* KSbP4O13 (101) (Pc): ML-r²SCAN+rVV10 ionization energy 7.21 eV
* SnC2O6 (310) (Pbcn): ML-DFT (r2SCAN) ionization energy 7.80 eV
* CaCd2TeSe2 (116) (I-4m2): ML-r²SCAN+rVV10 ionization energy 5.72 eV
* Li2SnN2 (20-1) (C2/m): ML-DFT (r2SCAN) ionization energy 3.81 eV
* MgO (31-1) (C2/c): ML-DFT (r2SCAN) ionization energy 5.22 eV
* ordered Ga0.5Al0.5P (100) (P4_12_12): ML-r²SCAN+rVV10 ionization energy 5.84 eV
* ordered LaTa0.25Nb0.75O4 (100) (Pca2_1): ML-DFT (r2SCAN) ionization energy 6.36 eV
* YNb3N6 (Pmc21), (130) surface: ML-DFT (r2SCAN) ionization energy 5.15 eV